Surrogate-model predictions

CuAlS2(110) on top of LuNiSb(110) / surrogate r2SCAN+rVV10 / separation work: 1.32 J/m²
CuAl2(211) on top of Ta2B(211) / surrogate r2SCAN+rVV10 / separation work: 3.99 J/m²
I-42m Ag2BaGeS4(001) on P4/mmm K2PtCl4(001) / surrogate r2SCAN+rVV10 / separation work: 0.38 J/m²
I4/mmm TiGa3(001) on Pm-3n Nb3Ge(111) / surrogate r2SCAN+rVV10 / separation work: 3.24 J/m²
TbAs(100) on top of K3As(0001) / surrogate r2SCAN+rVV10 (remark: this method failed a lab check: work of separation) / separation work: 0.57 J/m²
Ru(10-11) on top of NdCd(110) / surrogate r2SCAN+rVV10 / separation work: 3.7 J/m²
Fm-3m Pb(110) on Pm-3m NbO(100) / surrogate r2SCAN+rVV10 / separation work: 2.1 J/m²
TiSi2(010) (Cmcm) on top of RbSmS2(11-20) / surrogate r2SCAN+rVV10 (remark: this method failed a lab check: work of separation) / separation work: 1.37 J/m²
P21/m TaS3(10-1) on I41md NbP(103) / surrogate r2SCAN+rVV10 / separation work: 0.54 J/m²
TiS3(001) on top of TiNiSn(110) / surrogate r2SCAN+rVV10 / separation work: 1.59 J/m²
PdSb2(110) on top of BAs(110) / surrogate r2SCAN+rVV10 (remark: this method failed a lab check: work of separation) / separation work: 1.54 J/m²
Fd-3m ZnRh2O4(111) on Cmcm CaSO4(100) / surrogate r2SCAN+rVV10 / separation work: 0.78 J/m²
Fm-3m CoSi2(111) on Fm-3m InTe(111) / surrogate r2SCAN+rVV10 / separation work: 1.35 J/m²
NdCd(111) on top of ScPt(110) / surrogate r2SCAN+rVV10 / separation work: 2.1 J/m²
Ce(111)/orthorhombic perovskite-type NaTaO3(010) / surrogate r2SCAN+rVV10 (remark: this method failed a lab check: a work of adhesion's change between two substrates) / ideal work of separation (W_sep): 1.15 J/m²
P-6m2 LiPd(10-10) on Pnma Ir2Si(001) / surrogate r2SCAN+rVV10 / separation work: 3.89 J/m²
InTe(100) on top of Ba5Sb4(201) / surrogate r2SCAN+rVV10 (remark: this method failed a lab check: work of separation) / separation work: 0.89 J/m²
KI(100) on top of TiS3(101) / surrogate r2SCAN+rVV10 / separation work: 0.24 J/m²
LaRh(010) on top of Na2Se(111) / surrogate r2SCAN+rVV10 (remark: this method failed a lab check: work of separation) / separation work: 0.58 J/m²
P4/mbm V3B2(100) on Fm-3m NiO(100) / surrogate r2SCAN+rVV10 (remark: this method failed a lab check: work of separation) / separation work: 2.56 J/m²
W(110)/N-terminated ε-Fe2N-type Ta2N(11−21) / surrogate r2SCAN+rVV10 (remark: this method has passed no lab check, and failed one on pairs that react) / ideal work of separation (W_sep): 3.93 J/m²
BaNbO3(110) on top of P(010) / surrogate r2SCAN+rVV10 (remark: this method failed a lab check: work of separation) / separation work: 0.59 J/m²
Ti(0001) on top of Ti3AlC(111) / surrogate r2SCAN+rVV10 / separation work: 5.49 J/m²
Nb(110) on top of LaCuO2(01-12) / surrogate r2SCAN+rVV10 (remark: this method failed a lab check: work of separation) / separation work: 2.23 J/m²